Machine-learning estimates for known or invented materials (not simulated directly)

We ran ML-r2SCAN with HSE06 band edges on ScSe on GaN(0001) (remark: this method failed a lab check) and found that its electron barrier is 0.8 eV.
We ran ML-r2SCAN with HSE06 band edges on an Au₅Sn/c-BN(110) Schottky contact (remark: this method failed a lab check) and found that its electron barrier is 2.3 eV.
We ran ML-r2SCAN with HSE06 band edges on a NbB/InGaP₂(110) Schottky contact (remark: this method failed a lab check) and found that its electron barrier is 0.8 eV.
When TaB on 4H-SiC(0001) is calculated with ML-r2SCAN with HSE06 band edges (remark: this method failed a lab check), the electron barrier is 1.3 eV.
When Rh2P on CdSe(0001) is calculated with ML-r2SCAN with HSE06 band edges (remark: this method failed a lab check), the electron barrier is 0.0 eV.
We ran ML-r2SCAN with HSE06 band edges on a Mo₅Si₃/c-BN(001) Schottky contact (remark: this method failed a lab check) and found that its electron barrier is 3.2 eV.
When a Co₂Si/GaN(10-10) Schottky contact is calculated with ML-r2SCAN with HSE06 band edges (remark: this method failed a lab check), the electron barrier is 1.0 eV.
When NbPd3 on O-terminated diamond(001) is calculated with ML-r2SCAN with HSE06 band edges (remark: this method failed a lab check), the electron barrier is 3.1 eV.
We ran ML-r2SCAN with HSE06 band edges on a LaPb₃/AlGaN₂(0001) Schottky contact (remark: this method failed a lab check) and found that its electron barrier is 1.6 eV.
When a TiPt₈/c-BN(001) Schottky contact is calculated with ML-r2SCAN with HSE06 band edges (remark: this method failed a lab check), the electron barrier is 3.5 eV.
We ran ML-r2SCAN with HSE06 band edges on Nb3Pb on GaAs(001) (remark: this method failed a lab check) and found that its electron barrier is 0.6 eV.
When a Ti₂N/Si(111) Schottky contact, with interfacial N is calculated with ML-r2SCAN with HSE06 band edges (remark: this method failed a lab check), the electron barrier is 0.4 eV.